Estimates, from a fitted model

# ML-estimated room-temperature thermal conductivity [W/(m K)]; ML-estimated rigidity modulus [GPa]; ML-estimated energy of formation [eV/atom]; ML-estimated Young's modulus [GPa]; ML-estimated atomic volume [Å^3]
ZnGeO3 7.2 64 -1.94 176 10.09
Zr0.89Ti0.11CoSb 11.7 80 -0.77 199 18.44
CaAg4Sb2 7.8 14.5 -0.29 38.7 22.0
Pd2InTl 43.6 27.8 -0.45 77 17.97
ErTb3Sr4Se10 0.95 27.5 -2.18 69 27.6
Ag6In10Te6Se3S9 0.52 14.7 -0.49 39.4 27.6
Ca0.42Sr0.58F2 4.08 36.4 -4.23 91 15.08
PdK4Cl6 0.97 8.6 -1.81 22.2 28.0
HfNi5 19.6 86 -0.38 237 12.33
MnNbTe2 3.48 26.1 -0.51 67 23.2
P0.6Sb2.4N5 5.2 39.4 0.29 97 15.20
IF3 1.14 8.9 -1.33 22.8 17.30
Bi2CdEu2 0.88 21.1 -0.81 53 32.1
K0.78Na0.22MgF3 [Pm-3m] 3.98 43.0 -3.59 103 12.72
Ag6As2PtSe7 0.232 10.3 -0.17 27.7 22.7
Zr3La4O12 2.47 78 -3.86 207 14.24
Na8Sb4Ti 1.22 11.3 -0.54 28.3 29.5
Ag2KBr3 0.291 6.8 -0.99 18.2 29.2
Mg3Al2Si2.55Ge0.45O12 3.77 93 -3.19 232 9.47
Cu2MgC6N6O6 2.83 11.8 -0.54 30.5 15.26
Ba4Ti1.2Pt1.8O10 1.65 48.3 -2.51 126 14.75
Mg0.12Ca0.88F2 4.74 38.1 -4.20 96 13.12
Fe5Lu3S12 [Ia-3d] 2.89 33.6 -1.19 87 19.39
LaFe4Ge8 3.30 68 -0.27 171 15.78
CaS3Ti 1.00 34.4 -1.80 85 20.1
RbMgSb 3.01 14.9 -0.67 35.3 33.7
Zr3Cu4Bi4 10.3 38.3 -0.32 102 21.0
Sr1.99La0.01Ta2O7 1.71 71 -3.32 180 13.83
Fe2SiO5 7.5 73 -2.21 194 10.78
ZrNa2TeO6 3.73 86 -2.32 211 11.91
Ca0.7Sr0.3F2 4.05 38.9 -4.23 97 14.33
Sm4Sr3O9 1.82 55 -3.50 140 16.28